Estimates, from a fitted model

# ML-estimated band gap [eV]; ML-estimated Debye temperature [K]; ML-estimated highest phonon frequency [cm⁻¹]; ML-estimated formation energy [eV atom⁻¹]; ML-estimated room-temperature thermal conductivity [W/(m K)]
AsBa3P | 1.0 178 243 -1.21 0.8
O7CsClH4 | 7.1 203 3067 -0.73 0.78
CdF1.88Cl0.12 | 6.3 301 376 -2.38 2.3
Cd2LaBiSe5 | 1.2 199 199 -0.98 0.52
Cu0.5397Li0.0953Ga0.6Ge0.39S2 | 2.5 326 440 -0.70 2.1
Ba2ZnGa2TeSe5 | 2.3 200 300 -1.33 0.63
In2Ga2SnPbSe9 | 1.8 186 269 -0.62 0.59
SrMgSO | 4.2 383 536 -2.56 3.9